## glassy Si0.58Ti0.34Y0.08O1.33N0.42
an ML model of a learned potential results
density: 3.24 g/cm³

## glassy Ge37Si9Te28Se26
an ML model of a learned potential results
density: 4.68 g/cm³

## glassy As27Sb23Se50
an ML model of a learned potential results
density: 4.80 g/cm³

## glassy Sb61S39
an ML model of a learned potential results
density: 4.96 g/cm³

## glassy 29.6Y2O3·51.9SiO2·18.5Al2O3
an ML model of a learned potential results
density: 3.70 g/cm³

## amorphous As33Ge14Te53
an ML model of a learned potential results
density: 5.20 g/cm³

## glassy (SiO2)0.918(MgO)0.061(Y2O3)0.02
an ML model of a learned potential results
density: 2.31 g/cm³

## glassy 74.2TeO2·25.8Ta2O5
an ML model of a learned potential results
density: 5.38 g/cm³